Throughout this document, values are a machine-learned model's estimates of what the named functional would produce, not calculations or measurements. Some random noise has been added.

We consider a single Nb atom replacing Si directly beside Cu substituting for Ge in SiGe, ordered as zinc blende (the real alloy is random), for which the ML-predicted HSE06 neutral-pair binding energy is 2.2 eV.
ML-predicted r2SCAN+rVV10 predicts the relaxed work of separation for Pb(001) on MnP-type NiSi(111) with O at a dose of 1.1e15 cm^-2 between them (remark: this method has passed no lab check, and failed one on pairs that react) to be 0.89 J/m².
Our ML-predicted r2SCAN+rVV10 estimate of the relaxed work of separation for LaScO3(100) (orthorhombic perovskite structure) coated with Rh(001), with Mn at 1/3 monolayer coverage at the boundary (remark: this method failed a lab check: a work of adhesion's change between two substrates) is 2.2 J/m2.
Question: For one C atom in place of a host Si atom at the Gd/SiGe(110) interface (remark: an idealized interface), what is the interface segregation energy in ML-predicted r2SCAN? Answer: -0.8 eV.
The neutral complex binding energy obtained with ML-predicted HSE06 for an interstitial Co atom with the C_i defect as its nearest neighbour in silicon is 1.4 eV.
The association energy (energy released on pairing, with all species neutral) obtained with ML-predicted HSE06 for a pair of adjacent defects in ZrSiO4 comprising the Na_i defect and the Ba_Zr substitutional defect is about 6.3 eV.
The ML-predicted r2SCAN+rVV10 number for the impurity-modified work of separation of Cd(0001) in contact with zinc blende-type SiC(110) across an interface containing F at an areal density of 3.7 nm^-2 (remark: this method failed its lab check) is 1.8 J/m².
The predicted binding energy for the Cd-on-Sr substitution and one P atom in place of a host Ti atom on neighbouring sites in tetragonal SrTiO3 (remark: all defects neutral), using ML-predicted HSE06, is 0.7 eV.
Estimated pairing energy (isolated neutral defects minus neutral pair, positive if bound) for the 1NN complex of B at a site normally held by Hf with a single Si atom replacing O in polar orthorhombic HfO2 (ML-predicted HSE06): 3.3 eV.
The predicted neutral-state binding energy for the 1NN complex of one F atom in place of a host Ge atom with H on the Si sublattice in SiGe, using ML-predicted HSE06, is 2.52 eV.
In the case of HfSiO4 containing an extra F atom between lattice sites and an extra Ru atom between lattice sites as nearest neighbours, the neutral complex binding energy from ML-predicted HSE06 is 5.53 eV.
Within ML-predicted r2SCAN, the minimum segregation energy (interface minus semiconductor interior, at the most favourable site) for a single Au interstitial at the boundary between Si3Ge(001) and a film of amorphous Ta0.8B0.2O2.3 (remark: an idealized interface; a learned potential made the glass) comes to about -2.0 eV.
Entry for the Bi(0001)/Mo2C(111) (ζ-Fe2N structure) interface with Si at a dose of 2.7e14 cm^-2 (remark: this method has passed no lab check, and failed one on pairs that react): ML-predicted r2SCAN+rVV10 work of separation after relaxation = 1.5 J/m2.
For a system consisting of one H atom in place of a host Sb atom with O on the Sb sublattice as its nearest neighbour in GaSb, the ML-predicted HSE06 association energy (energy released on pairing, with all species neutral) is about 1.1 eV.
The ML-predicted r2SCAN+rVV10 value of the work of separation (relaxed, with the impurity staying on whichever surface gives the lower energy) for quartz-type SiO2(0001) covered first with 0.62 ML of H and then with Co(0001) (remark: this method failed a lab check: a work of adhesion's change between two substrates) is 0.3 J/m2.
